Learned estimates of DFT results for materials that may not exist:

Q: What does ML-r2SCAN+rVV10 give for MgCd2Sb2 (space group I41/acd)?
A: The compression modulus is 43.1 GPa.

Q: What does ML-r2SCAN meta-GGA give for Ta8CuTcSb3Pt4 (space group Pm)?
A: The compression modulus is 195 GPa.

Q: What does ML-r2SCAN+rVV10 give for ZrGeF6 (space group P2/c)?
A: The compression modulus is 46.5 GPa.

Task: estimate the ML-r2SCAN+rVV10 result for Ag2CoSiTe4 (space group I-42m).
Answer: compression modulus 52 GPa

Task: estimate the ML-r2SCAN+U result for CaPu16Zr3Ni8 (space group P63/m).
Answer: compression modulus 58 GPa

Task: estimate the ML-r2SCAN meta-GGA result for Cd2TeS (space group Pmc21).
Answer: compression modulus 48.5 GPa

Task: estimate the ML-r2SCAN+U+rVV10 result for NaFe(PtO3)(SeO3) (space group R3).
Answer: compression modulus 88 GPa

Q: What does ML-r2SCAN meta-GGA give for Sr2Mg3Ni2Ga (space group Cm)?
A: The compression modulus is 39.3 GPa.